# A fitted model's guesses for materials that may not exist (not simulated directly)

ML-r²SCAN+rVV10 gives YAlO3(010) covered by Ir(001) (remark: this method failed a lab check) a work of interfacial separation per unit area of 2.34 J/m².